{"formula": "Au8SiSb2", "sg": "C2/m", "xc": "ML-r2SCAN", "interband imaginary permittivity ε″ at 1.25 eV": 44.7}
{"formula": "Co5Ge", "sg": "P-3m1", "xc": "ML-r2SCAN", "interband imaginary permittivity ε″ at 1.25 eV": 28.7}
{"formula": "ordered Mg3Ga0.5Al0.5", "sg": "P4/mmm", "xc": "ML-r2SCAN", "interband imaginary permittivity ε″ at 1.25 eV": 40.3}
{"formula": "In2IrLa6", "sg": "P4_2/mnm", "xc": "ML-r2SCAN", "interband imaginary permittivity ε″ at 1.25 eV": 33.4}
{"formula": "AlAsNi6", "sg": "P4/mmm", "xc": "ML-r2SCAN", "interband imaginary permittivity ε″ at 1.25 eV": 67}
{"formula": "AlBa2Li3Si4", "sg": "P-4m2", "xc": "ML-r2SCAN", "interband imaginary permittivity ε″ at 1.25 eV": 9.1}
{"formula": "CuIn4MnSc2", "sg": "Amm2", "xc": "ML-r2SCAN", "interband imaginary permittivity ε″ at 1.25 eV": 30.5}
{"formula": "ZnZr2", "sg": "I4/mcm", "xc": "ML-r2SCAN", "interband imaginary permittivity ε″ at 1.25 eV": 37.9}
{"formula": "IrPtZr6", "sg": "R-3m", "xc": "ML-r2SCAN", "interband imaginary permittivity ε″ at 1.25 eV": 38.0}
{"formula": "Cu3LaP2", "sg": "C2/m", "xc": "ML-r2SCAN", "interband imaginary permittivity ε″ at 1.25 eV": 16.7}
{"formula": "CuNi4Pd3", "sg": "P4/mmm", "xc": "ML-r2SCAN", "interband imaginary permittivity ε″ at 1.25 eV": 32.6}
{"formula": "Ni5ZnB", "sg": "P4/mmm", "xc": "ML-r2SCAN", "interband imaginary permittivity ε″ at 1.25 eV": 37.3}
{"formula": "Ca2Ge2LaZn2", "sg": "R-3m", "xc": "ML-r2SCAN", "interband imaginary permittivity ε″ at 1.25 eV": 16.8}
{"formula": "TiNiCu", "sg": "Pnma", "xc": "ML-r2SCAN", "interband imaginary permittivity ε″ at 1.25 eV": 22.4}
{"formula": "ErMn2", "sg": "P6_3/mmc", "xc": "ML-r2SCAN", "interband imaginary permittivity ε″ at 1.25 eV": 30.2}
{"formula": "InV2Zn", "sg": "I4/mmm", "xc": "ML-r2SCAN", "interband imaginary permittivity ε″ at 1.25 eV": 15.8}